* Dy2ScAlO6(010) (P2_1/c): ML-r²SCAN isotropic part of the surface stress tensor (positive for tension) 0.60 N/m
* SrLaIn4PbSe10(1-21) (P1): ML-r²SCAN+rVV10 isotropic part of the surface stress tensor (positive for tension) 0.35 N/m
* Zr2TiB6(0001) (P6/mmm): ML-r²SCAN isotropic part of the surface stress tensor (positive for tension) 0.88 N/m
* Y12Ga14Fe28C(001) (P4_2/mnm): ML-r²SCAN isotropic part of the surface stress tensor (positive for tension) 1.25 N/m
* Ba3AuUS6(01-12) (R-3c): ML-r²SCAN+rVV10 isotropic part of the surface stress tensor (positive for tension) 0.13 N/m
* BaCu(SeO3)2(010) (Pmn2_1): ML-r²SCAN isotropic part of the surface stress tensor (positive for tension) 0.13 N/m
* BaCoTeO6(30-1) (C2): ML-r²SCAN+U isotropic part of the surface stress tensor (positive for tension) 0.69 N/m
* copper(II) tantalate(011) (P2_1/c): ML-r²SCAN isotropic part of the surface stress tensor (positive for tension) -0.61 N/m
* LaNi2(110) (Imma): ML-r²SCAN isotropic part of the surface stress tensor (positive for tension) 1.96 N/m
* SnTe (P-3m1), (01-11) surface: ML-r²SCAN+rVV10 isotropic part of the surface stress tensor (positive for tension) 0.19 N/m
* FrBi(SO4)2 (R-3), (01-15) surface: ML-r²SCAN isotropic part of the surface stress tensor (positive for tension) 0.22 N/m
* HgGa2GeAs4(001) (I-42m): ML-r²SCAN isotropic part of the surface stress tensor (positive for tension) 0.39 N/m
* CaRh2Ge(102) (I4/mmm): ML-r²SCAN isotropic part of the surface stress tensor (positive for tension) 2.07 N/m
* ScCa9N9(-121) (P-1): ML-r²SCAN isotropic part of the surface stress tensor (positive for tension) 0.78 N/m
* Ti2NbCN2(10-10) (P6_3mc): ML-r²SCAN isotropic part of the surface stress tensor (positive for tension) 1.18 N/m
* AgSbS(010) (Pnma): ML-r²SCAN isotropic part of the surface stress tensor (positive for tension) 0.29 N/m
* NiCoTaTe2 (Pnma), (111) surface: ML-r²SCAN+rVV10 isotropic part of the surface stress tensor (positive for tension) 0.21 N/m
* YNiB3O7 (Cmme), (001) surface: ML-r²SCAN+U isotropic part of the surface stress tensor (positive for tension) 2.77 N/m
* Ba3Sr2O7(001) (I4/mmm): ML-r²SCAN isotropic part of the surface stress tensor (positive for tension) 0.96 N/m
* LaRh2In5(105) (Immm): ML-r²SCAN isotropic part of the surface stress tensor (positive for tension) 1.49 N/m
* Zr2Co(105) (I4/mcm): ML-r²SCAN isotropic part of the surface stress tensor (positive for tension) 1.33 N/m
* Sc4IrCu2Si(10-11) (R-3m): ML-r²SCAN isotropic part of the surface stress tensor (positive for tension) 1.51 N/m
* CaAl2Sn2O8(10-10) (P-3): ML-r²SCAN isotropic part of the surface stress tensor (positive for tension) 0.89 N/m
* Mn5Sn7(110) (I4mm): ML-r²SCAN isotropic part of the surface stress tensor (positive for tension) 0.51 N/m
* Ti3Fe2In (P4/mmm), (001) surface: ML-r²SCAN isotropic part of the surface stress tensor (positive for tension) 1.99 N/m
* Ga4AsP3(100) (P-43m): ML-r²SCAN isotropic part of the surface stress tensor (positive for tension) 0.34 N/m
* Ni2VTl(40-1) (C2/m): ML-r²SCAN isotropic part of the surface stress tensor (positive for tension) 1.71 N/m
* zirconium trisulfide(101) (P2_1/m): ML-r²SCAN+rVV10 isotropic part of the surface stress tensor (positive for tension) 0.25 N/m
* Ba4PtAg3(111) (Pmm2): ML-r²SCAN isotropic part of the surface stress tensor (positive for tension) 0.47 N/m
* MnIr(101) (P4/mmm): ML-r²SCAN isotropic part of the surface stress tensor (positive for tension) 1.66 N/m
* ScNbGa6Fe4Pt10(112) (P4/mmm): ML-r²SCAN isotropic part of the surface stress tensor (positive for tension) 3.29 N/m
* Y3IrB7(100) (Cmcm): ML-r²SCAN isotropic part of the surface stress tensor (positive for tension) 2.08 N/m